compound & symmetry & system & theory & remark & result \\
\hline
Ni$_{15}$Mg$_{12}$S$_2$As$_2$ & C2/m, No. 12 & (20-3)-oriented surface & an ML model of the study of adsorption in HSE06 (starting from r2SCAN's structures) & - & ΔE$_{ads}$(OH) at the HSE06 level -1.20 eV \\
As$_6$Se$_{42}$Te$_{52}$ glass & - & - & ML-r2SCAN+rVV10 & a learned potential made the glass & E$_{form}$ 0.10 eV per atom \\
Sc$_4$AuAlN$_2$ & P-6m2, No. 187 & - & ML-r2SCAN & - & G-modulus 72 GPa \\
Ta$_{0.3}$Al$_{0.3}$Hf$_{0.3}$Y$_{0.1}$O$_{1.95}$ glass & - & - & ML-r2SCAN+rVV10 & a learned potential made the glass & Young's modulus of elasticity 126 GPa \\
Fm-3m Ag(110) on Aea2 Si2CN4(100) & - & - & ML-r2SCAN+rVV10 with HSE06 band edges & this method failed a lab check & n-type Schottky barrier height 3.38 eV \\
film of tetragonal Sr$_4$P$_2$O (001) on rhombohedral Sb$_2$Te$_3$ (0001) & - & - & ML-r2SCAN+rVV10 & this method failed a lab check & work of separation per unit area 0.51 J/m² \\
amorphous Ta1S2.14N0.24 on 4H-SiC & - & - & ML-r2SCAN with hybrid band edges & a learned potential made the glass; this method failed a lab check & conduction band offset (insulator relative to the semiconductor) 0.28 eV \\
USe15O48 & R-3 & - & ML-r2SCAN & - & r2SCAN electronic dielectric constant 3.78 \\